Estimated by a model fitted to DFT

Formula & Space group & System & Functional & Remark & Result \\
\hline
rutile SnO2 & - & Mg at a Sn site next to Zn replacing a Sn atom & surrogate HSE06 & shallow levels aren't counted & ε(+1/0) above the valence band maximum 0.26 eV \\
silicon & - & single O atom replacing Si and Ti at a site normally held by Si side by side & ML-predicted HSE06 & shallow levels aren't counted & CBM-referenced depth of ε(+2/+1) 1 eV \\
zinc-blende InP & F-43m & substitutional F on the P site and Sc occupying one In site on neighbouring sites & surrogate HSE06 & - & binding energy (positive if they attract) (between neutral defects) 0.53 eV \\
beta-Ga2O3 & C2/m & As on O's site next to Hf on Ga's site & estimated HSE06 & shallow levels aren't counted & location of ε(+2/+1) above the valence band edge 2.09 eV \\
wurtzite GaN & P63mc & La-on-Ga substitution next to the Al-on-Ga substitution & surrogate HSE06 & shallow levels aren't counted & thermodynamic +1/0 level above the valence band 0.22 eV \\
4H-SiC & P63mc & indium atom occupying a carbon site paired with phosphorus substituting for carbon & ML-estimated HSE06 & shallow levels aren't counted & E(+1/0) − E_VBM 1.31 eV \\
ZnTe & F-43m & one S atom in place of a host Te atom as a nearest neighbour of a vacant Zn site & ML-estimated HSE06 & - & defect-pair binding energy for S_Te(0) + v_Zn(-2) → S_Te–v_Zn(-2) 0.2 eV \\
monoclinic HfO2 & - & Ca on Hf's site next to Ca on Hf's site & ML-estimated HSE06 & - & pair binding energy (Ca_Hf(-2) + Ca_Hf(0) → Ca_Hf–Ca_Hf(-2)) 0.86 eV \\